# A fitted model's guesses for known or invented materials

## ScSiGePO$_{7}$ [P2$_{1}$/m, #11]
ML-HSE06 results
estimated E$_{g}$: 5.21 eV

## a-Ga$_{14}$Sb$_{21}$Se$_{7}$Te$_{58}$
ML-r2SCAN+rVV10 results
remark: a learned potential made the glass
mass density (ρ): 5.60 g cm⁻³

## Sc$_{5}$Ge$_{2}$Se$_{3}$ [C2/m, #12]
ML-PBEsol results
bulk resistivity at room temperature: 20.1 μΩ·cm

## GaN/a-Ga$_{0.7}$Ti$_{0.3}$O$_{1.65}$ interface
ML-r2SCAN with hybrid band edges results
remark: a learned potential made the glass; this method failed a lab check
conduction-band offset ΔE$_{c}$ (barrier for electrons): 1.12 eV

## amorphous Ge28Se58Te14
ML-r2SCAN results
remark: a learned potential made the glass
DC dielectric constant: 9.8

## GaAs/In0.5Al0.5P on AlAs0.45P0.55(110)
ML-HSE06 with spin–orbit coupling results
remark: this method failed a lab check
band offset CBM(In$_{0.5}$Al$_{0.5}$P) − CBM(GaAs): -0.21 eV

## GaSb/a-Si$_{0.7}$Ti$_{0.3}$O$_{2}$ interface
ML-r2SCAN with hybrid band edges results
remark: a learned potential made the glass; this method failed a lab check
conduction-band offset ΔE$_{c}$ (barrier for electrons): 2.08 eV

## amorphous 98SiO₂–2La₂O₃ (mol%)
ML-r2SCAN results
remark: a learned potential made the glass
estimated band gap (tail states included): 5.04 eV

## MgBa$_{3}$O$_{4}$ [Pmn2$_{1}$, #31], N atom occupying an O lattice site
ML-HSE06 results
remark: further charges may be stable
trap level E$_{t}$ − E$_{v}$ (0/+1): 1.07 eV

## La2O2Se [P-3m1]
ML-r2SCAN+rVV10 results
estimated E$_{g}$: 2.67 eV

## Ta [Im-3m], dilute Si solute
ML-r2SCAN results
solution energy referenced to the solute's elemental chemical potential: -0.68 eV

## Zr4ScAl7Ir2Rh2 [P-4m2]
ML-r2SCAN results
unscreened plasma frequency: 2.88 eV